Machine-learning estimates, not calculations

crystal  functional  remark  work of separation [J/m^2]
V2AlC (0001)/CoSi (111) interface  estimated r2SCAN+rVV10  -  4.93
CoAl (110) bonded to NiSi (111)  estimated r2SCAN+rVV10  this method has passed no lab check, and failed one on pairs that react  3.62
P6/mmm CoSn(0001) on Pm-3m LuMg(100)  estimated r2SCAN+rVV10  -  3.54
LaRu2 (111)/CoSn2 (100) interface  estimated r2SCAN+rVV10  -  2.61
I4/mmm TiAl3(112) on F-43m LiZnN(110)  estimated r2SCAN+rVV10  this method failed a lab check: work of separation  2.3
Pb (110)/AlF3 (10-14) interface  estimated r2SCAN+rVV10  this method failed a lab check: work of separation  0.33
P4/mmm TaRu(111) on P42/mnm MgF2(100)  estimated r2SCAN+rVV10  this method failed a lab check: work of separation  0.98
Dy2O3 (110)/LaYO3 (001) interface  estimated r2SCAN+rVV10  -  1.61
Ni3N (10-11)/In (101) interface  estimated r2SCAN+rVV10  -  3.2
Ge (100)/RbNdS2 (10-11) interface  estimated r2SCAN+rVV10  -  0.74
TaC (100)/Ta2Se3 (10-1) interface  estimated r2SCAN+rVV10  -  0.87
FeNi3 (111)/ZnTe (111)A interface  estimated r2SCAN+rVV10  this method failed a lab check: work of separation  1.63
FeSe2 (001)/MgPdF6 (0001) interface  estimated r2SCAN+rVV10  -  1.46
Pm-3m ScAl3(100) on I41/amd WB(001)  estimated r2SCAN+rVV10  -  3.42
Mo2GaC (0001)/Sr2ZnN2 (110) interface  estimated r2SCAN+rVV10  this method failed a lab check: work of separation  2.98
V3Si (111)/PtSe2 (0001) interface  estimated r2SCAN+rVV10  -  2.72
Pm-3m FeCo(110) on Pnma SrNbO3(100)  estimated r2SCAN+rVV10  -  2.92
Cmcm ScGe(111) on Pm-3m MgPd(110)  estimated r2SCAN+rVV10  -  2.14
ThN (100)/Ti5Al2C3 (0001) interface  estimated r2SCAN+rVV10  -  2.34
Fm-3m K2O(111) on R-3m RbErS2(0001)  estimated r2SCAN+rVV10  -  0.65
ZnTe (110)/Ag2SeO4 (011) interface  estimated r2SCAN+rVV10  -  0.76
Cu2MgSiSe4 (010)/BiI3 (0001) interface  estimated r2SCAN+rVV10  -  0.2
PbF2 (111)/Tm2O2S (0001) interface  estimated r2SCAN+rVV10  -  0.97
Ag2O (100)/TiO2 (100) [P42/mnm] interface  estimated r2SCAN+rVV10  -  1.35
P4/mmm TaRu(101) on P6322 Ni3N(10-11)  estimated r2SCAN+rVV10  -  4.69
Fm-3m Co2FeAl(110) on P6/mmm NbAu2(11-20)  estimated r2SCAN+rVV10  -  4.23
MnPd (110)/MoSe2 (0001) interface  estimated r2SCAN+rVV10  this method failed a lab check: work of separation  0.96
PrB6 (111)/Sb (0001) interface  estimated r2SCAN+rVV10  -  0.53
I4/m CsAgO(101) on F-43m ScPtSb(110)  estimated r2SCAN+rVV10  -  0.88
Fm-3m ThN(100) on 4H SiC(11-20)  estimated r2SCAN+rVV10  this method failed a lab check: work of separation  2.66
SrSb2O6 (10-12)/SrO (100) interface  estimated r2SCAN+rVV10  -  1.03
PdSb2 (110)/SiGe (110) interface  estimated r2SCAN+rVV10  this method failed a lab check: work of separation  1.86